Estimates, from a fitted model

For each compound: ML-estimated bulk modulus B [GPa]; ML-estimated atomic volume Ω [Å³]; ML-estimated thermal conductivity [W/(m K)]
Lu2Ru2O7: 207 11.58 3.6
ZnIn2Ag12Se7S3: 51 22.0 0.26
tetragonal RbCoC2 (P4_2/mmc): 38.0 21.1 6.4
Ti0.5Zr0.5B2: 241 9.36 110
hexagonal GaC (P6_3mc): 147 12.15 31
P2Sn4O5 (I4cm): 29.9 18.46 2.8
FeBrO: 32.6 18.41 6.9
SrH2O2: 31.8 11.96 8
monoclinic LiP(GeO3)2 (C2/c): 65 12.00 2.9
Cu4Nb2O9: 91 11.94 2.7
Nb6Si5: 198 15.48 18
Ti0.8319H0.0531Cr0.112O0.0018: 113 16.11 8
tetragonal gallium vanadate (GaVO4) (I4_1/amd): 144 11.41 4.3
orthorhombic RbAuSn5 (Ibam): 36.4 29.8 12
HPt: 215 8.83 45
Co2TeSe: 71 17.26 12
TlRhAu3: 130 17.48 17
Cu0.5Mg1.5SiO4 (Fd-3m): 178 9.42 6.5
K2ScMn2Br9: 15.2 31.8 0.69
tetragonal LaFeAsO0.96F0.04 (P4/nmm): 87 17.73 3.4
NaGaSe2: 30.9 24.2 1.6
potassium trifluoroberyllate (KBeF3): 26.8 14.19 3.1
Y6Zn2Sb2Te7Se9: 49.1 27.3 0.75
As8O16Sr: 32.2 15.11 1.8